Cu2InGdTe4 [I-4], temperature: 300 | ML-DFT-r2SCAN | mean lattice thermal conductivity with one isotope of each element at 300 K by the Boltzmann equation in r2SCAN: 2.55 W/(m K)
Sr3Al2Sb3N [P21], absolute temperature 300 K | ML-r2SCAN+rVV10 | isotopically pure lattice thermal conductivity: 2.41 W/(m K)
NaLiMgSiS4 [Pc], absolute temperature 300 K | ML-r2SCAN+rVV10 | isotopically pure lattice thermal conductivity: 2.51 W/(m K)
Ag2MgGeSe4 [I-4], at 300 K | ML-DFT-r2SCAN | isotopically pure lattice thermal conductivity: 0.47 W/(m K)
B4Te3 [Pnnm] | ML-r2SCAN+rVV10 | mean lattice thermal conductivity with one isotope of each element at 300 K by the Boltzmann equation in r2SCAN: 22.6 W/(m K)
TmY15O24 [P212121], absolute temperature 300 K | ML-DFT-r2SCAN | isotopically pure lattice thermal conductivity: 8.6 W/(m K)
Hg4GeS6 [Cc], absolute temperature 300 K | ML-r2SCAN+rVV10 | isotopically pure lattice thermal conductivity: 0.35 W/(m K)
Li4CaCdSnO6 [R-3], absolute temperature 300 K | ML-DFT-r2SCAN | isotopically pure lattice thermal conductivity: 4.4 W/(m K)
In2GeTe [I-42d] | ML-DFT-r2SCAN | mean lattice thermal conductivity with one isotope of each element at 300 K by the Boltzmann equation in r2SCAN: 5.6 W/(m K)
BaMgYInTe4 [P21/m], temperature: 300 | ML-DFT-r2SCAN | mean lattice thermal conductivity with one isotope of each element at 300 K by the Boltzmann equation in r2SCAN: 0.58 W/(m K)
BaU2N4 [Fd-3m], at 300 K | ML-DFT-r2SCAN | isotopically pure lattice thermal conductivity: 7.3 W/(m K)
In3GaHg2S8 [P3c1], absolute temperature 300 K | ML-DFT-r2SCAN | isotopically pure lattice thermal conductivity: 1.19 W/(m K)